| Compound | Space group | System | Theory | Remark | Result |
|---|---|---|---|---|---|
| LiBeN | P2₁/c | substitutional C impurity at the N site | ML-r2SCAN with HSE06 band edges | further charges may be stable | transition level above valence band (0/-1) 2.01 eV |
| PbZrO₃/NaSbO₃ heterojunction on a (001) SrTiO₃ substrate | - | - | an ML model of a dielectric-dependent hybrid+SOC | this method failed a lab check | hole barrier from the first layer into the second 1.73 eV |
| Mg/ZnSe (110) | - | - | ML-r²SCAN | - | interface energy -1.09 J/m² |
| a-HfO₂–Y₂O₃–Al₂O₃–TiO₂ (72.8 mol% HfO₂, 19.8 mol% Y₂O₃, 3.7 mol% Al₂O₃, 3.7 mol% TiO₂) | - | - | ML-r2SCAN+rVV10 | a learned potential made the glass | formation energy -3.76 eV/atom |